crystal & symmetry & method & frequency of the highest longitudinal optical (LO) mode at the Γ point [1/cm] \\
\hline
As$_{2}$KNaO$_{6}$ & C2/c & ML-r2SCAN meta-GGA & 987 \\